Estimated by a model fitted to DFT

surrogate HSE06 predicts that a cobalt interstitial paired with a Li_i interstitial in A-La2O3 has a binding energy for E_F pinned at mid-gap of 0.04 eV. estimated HSE06 gives Zr occupying one Al site immediately neighbouring interstitial F in alpha-Al2O3 [R-3c] a binding energy when E_F lies at mid-gap of 1.2 eV. ML-estimated hybrid DFT (HSE06) predicts that the vanadium interstitial paired with arsenic incorporated on the nitrogen sublattice in zincblende boron nitride has a binding energy (positive if they attract) (As_N(0) + vanadium_i(0) → As_N–vanadium_i(0)) of 0.95 eV. surrogate HSE06 gives the first-neighbour pair formed by substitutional Fe on the Hf site and a single H interstitial in monoclinic HfO2 a binding energy (positive if they attract) (Fe_Hf(0) + H_i(+1) → Fe_Hf–H_i(+1)) of 0.32 eV. surrogate HSE06 predicts that the nearest-neighbour pair of an interstitial Li atom and F substituting for O in wurtzite ZnO [P63mc] has a binding energy of the complex formed via F_O(+1) + Li_i(+1) → F_O–Li_i(+2) of -0.54 eV. ML-HSE06 predicts that a single Si atom replacing Sn immediately neighbouring interstitial Cu in rutile SnO2 [P42/mnm] has a pair binding energy at total charge +1 of 0.68 eV. ML-HSE06 gives an interstitial Na atom and F on the O sublattice side by side in quartz (SiO2) [P3221] a binding energy (attraction positive) for F_O(+1) + Na_i(+1) → F_O–Na_i(+2) of -1.07 eV. ML-estimated HSE06 gives the nearest-neighbour configuration of the Ge-on-Si substitution and the Al-on-C substitution in β-SiC a binding energy of the complex formed via Al_C(+1) + Ge_Si(0) → Al_C–Ge_Si(+1) of 0.19 eV. estimated HSE06 gives interstitial O beside a vacancy on the Sb site in cubic GaSb a defect-pair binding energy for v_Sb(-1) + O_i(0) → v_Sb–O_i(-1) of 1.36 eV. ML-HSE06 gives an interstitial C atom immediately neighbouring one Si atom in an interstitial position in silicon a binding energy (positive if they attract) (between neutral defects) of 3.27 eV. ML-estimated HSE06 gives a Nb_La substitution paired with a Co_i interstitial in rhombohedral LaAlO3 a binding energy (positive if they attract) (between neutral defects) of 1.06 eV. ML-estimated HSE06 gives a nearest-neighbor pair of a chromium atom at an interstitial site and a sulfur atom occupying an oxygen site in rutile TiO2 [P42/mnm] a binding energy (positive if they attract) (S_O(+6) + Cr_i(+2) → S_O–Cr_i(+8)) of -0.35 eV. ML-predicted HSE06 gives a complex of the C_N substitutional defect and Si occupying one N site at nearest-neighbour separation in wurtzite GaN a neutral binding energy of 1.65 eV. estimated HSE06 predicts that a nearest-neighbor pair of S substituting for Te and C on the Te site in zinc-blende CdTe has a pair binding energy for a Fermi level at the conduction band's bottom of 0.01 eV. ML-estimated HSE06 gives Li occupying one W site and interstitial Be on neighbouring sites in 2H-WS2 [P63/mmc] a binding energy of the complex formed via Li_W(-2) + Be_i(+1) → Li_W–Be_i(-1) of 3.21 eV. estimated HSE06 gives the fluorine interstitial neighboring the vanadium interstitial in β-Ga₂O₃ [C2/m] a binding energy E_b (positive if bound) for Fᵢ⁻ + vanadiumᵢ³⁺ ⇌ (Fᵢ–vanadiumᵢ)²⁺ of 1.62 eV.